GaAs$_{0.25}$P$_{0.75}$–In$_{0.375}$Al$_{0.625}$P heterointerface (substrate: AlP(001)); ML-HSE06 with spin–orbit coupling (remark: this method failed a lab check); electron barrier from the first layer into the second -0.44 eV
Hg$_{0.375}$Cd$_{0.625}$Se$_{0.5625}$Te$_{0.4375}$–Zn$_{0.4375}$Cd$_{0.5625}$S$_{0.5625}$Se$_{0.0625}$Te$_{0.375}$ heterointerface (substrate: CdTe(001)); ML-HSE06 with spin–orbit coupling (remark: this method failed a lab check); electron barrier from the first layer into the second 0.51 eV